ML-DFT (r2SCAN) predicts that Ca₂Ir₃AgP₄ [Pm, No. 6] has an absorption cross section per unit volume of a small sphere in water from 400 to 700 nm of 20.1 μm²/μm³. ML-DFT (r2SCAN) gives Ni₃BiSn [C2/c, No. 15] an absorption cross section per unit volume of a small sphere in water from 400 to 700 nm of 16.8 μm²/μm³. ML-DFT (r2SCAN) gives Co₂CuSiB [P4/mmm, No. 123] an absorption cross section per unit volume of a small sphere in water from 400 to 700 nm of 15.8 μm²/μm³. ML-DFT (r2SCAN) gives NdPu₁₂Co₂Si₆ [C2/m, No. 12] an absorption cross section per unit volume of a small sphere in water from 400 to 700 nm of 13.6 μm²/μm³. ML-DFT (r2SCAN) predicts that MoIr₂Zn₂ [Cmmm, No. 65] has an absorption cross section per unit volume of a small sphere in water from 400 to 700 nm of 10.1 μm²/μm³. ML-DFT (r2SCAN) gives Mn₂NiC [P6₃/mmc, No. 194] an absorption cross section per unit volume of a small sphere in water from 400 to 700 nm of 14.3 μm²/μm³. ML-DFT (r2SCAN) gives Nb₂Co₃Zn [Cmmm, No. 65] an absorption cross section per unit volume of a small sphere in water from 400 to 700 nm of 8.10 μm²/μm³. ML-DFT (r2SCAN) predicts that Sc₃Bi₃As₂ [P6₃/mcm, No. 193] has an absorption cross section per unit volume of a small sphere in water from 400 to 700 nm of 11.9 μm²/μm³. ML-DFT (r2SCAN) gives HfCoBN [P4/nmm, No. 129] an absorption cross section per unit volume of a small sphere in water from 400 to 700 nm of 16.1 μm²/μm³. ML-DFT (r2SCAN) gives Mg₂Pd₅ZnB₂ [P4/mbm, No. 127] an absorption cross section per unit volume of a small sphere in water from 400 to 700 nm of 22.7 μm²/μm³. ML-r2SCAN+rVV10 gives Sn3Hg2Ge3Te8 [I4/m] an absorption cross section per unit volume of a small sphere in water from 400 to 700 nm of 8.51 μm²/μm³. ML-DFT (r2SCAN) gives FeNi₅C₆ [C2/m, No. 12] an absorption cross section per unit volume of a small sphere in water from 400 to 700 nm of 15.1 μm²/μm³. ML-DFT (r2SCAN) predicts that Co₅Rh₆Si [P4/mmm, No. 123] has an absorption cross section per unit volume of a small sphere in water from 400 to 700 nm of 11.8 μm²/μm³. ML-DFT (r2SCAN) gives Ba₉Ga₁₂IrRh₁₄Cl [Fmm2, No. 42] an absorption cross section per unit volume of a small sphere in water from 400 to 700 nm of 19.4 μm²/μm³. ML-DFT (r2SCAN) predicts that Mg₂Ni₅Zn₅ [Pmmm, No. 47] has an absorption cross section per unit volume of a small sphere in water from 400 to 700 nm of 21.7 μm²/μm³. ML-DFT (r2SCAN) predicts that YHf2WRe5 [Cmcm] has an absorption cross section per unit volume of a small sphere in water from 400 to 700 nm of 10.1 μm²/μm³. ML-DFT (r2SCAN) gives Ca₃TbZr₂As₆ [C2/m, No. 12] an absorption cross section per unit volume of a small sphere in water from 400 to 700 nm of 17.6 μm²/μm³. ML-DFT (r2SCAN) predicts that SrAlGe₃ [I4mm, No. 107] has an absorption cross section per unit volume of a small sphere in water from 400 to 700 nm of 11.1 μm²/μm³. ML-DFT (r2SCAN) predicts that MgNi8Al2 [Immm] has an absorption cross section per unit volume of a small sphere in water from 400 to 700 nm of 19.2 μm²/μm³. ML-DFT (r2SCAN) predicts that La₂AgGa₇ [P-4m2, No. 115] has an absorption cross section per unit volume of a small sphere in water from 400 to 700 nm of 11.5 μm²/μm³. ML-DFT (r2SCAN) gives Ti2NiPd [Pm] an absorption cross section per unit volume of a small sphere in water from 400 to 700 nm of 12.2 μm²/μm³. ML-DFT (r2SCAN) gives CaAg₃V [P6₃/mmc, No. 194] an absorption cross section per unit volume of a small sphere in water from 400 to 700 nm of 24.2 μm²/μm³. ML-DFT (r2SCAN) gives V₄CoAl₅ [P4/m, No. 83] an absorption cross section per unit volume of a small sphere in water from 400 to 700 nm of 13.8 μm²/μm³. ML-DFT (r2SCAN) predicts that Y₂₅Bi₆Sb₄Ir₅ [Pnma, No. 62] has an absorption cross section per unit volume of a small sphere in water from 400 to 700 nm of 14.5 μm²/μm³. ML-DFT (r2SCAN) predicts that Y3Pd2Al9 [Immm] has an absorption cross section per unit volume of a small sphere in water from 400 to 700 nm of 13.0 μm²/μm³. ML-DFT (r2SCAN) predicts that Zn2Ga3Co20Cu25 [P4/mmm] has an absorption cross section per unit volume of a small sphere in water from 400 to 700 nm of 19.3 μm²/μm³. ML-DFT (r2SCAN) gives Ti₁₃Mn₃N₁₅ [P4/mmm, No. 123] an absorption cross section per unit volume of a small sphere in water from 400 to 700 nm of 27.0 μm²/μm³. ML-DFT (r2SCAN) gives Mg₂NbC₂ [C2/c, No. 15] an absorption cross section per unit volume of a small sphere in water from 400 to 700 nm of 13.9 μm²/μm³. ML-DFT (r2SCAN) predicts that Li₂Ta₃TiHgN₈ [R-3m, No. 166] has an absorption cross section per unit volume of a small sphere in water from 400 to 700 nm of 9.3 μm²/μm³. ML-DFT (r2SCAN) gives La₂Pd₃SnGe₄ [P-4m2, No. 115] an absorption cross section per unit volume of a small sphere in water from 400 to 700 nm of 15.7 μm²/μm³. ML-DFT (r2SCAN) predicts that Ca4Cu2Si2P6PdAu [P-3] has an absorption cross section per unit volume of a small sphere in water from 400 to 700 nm of 11.6 μm²/μm³. ML-r2SCAN+rVV10 predicts that SrAsN [C2/m, No. 12] has an absorption cross section per unit volume of a small sphere in water from 400 to 700 nm of 18.7 μm²/μm³.